# A fitted model's guesses for known or invented materials

ML-r²SCAN run on Al3Zn2Zr3 in Cmcm finished: stiffness coefficient c44 = 82.8 GPa
ML-r²SCAN+rVV10 and r²SCAN run on Ga3Te7Y in Pna2_1 finished: stiffness coefficient c44 = 13.8 GPa
ML-r²SCAN run on Mg3Pt10ScSi8 in I-42m finished: stiffness coefficient c44 = 54.0 GPa
ML-r²SCAN run on In5N6Zn in Amm2 finished: stiffness coefficient c44 = 47.2 GPa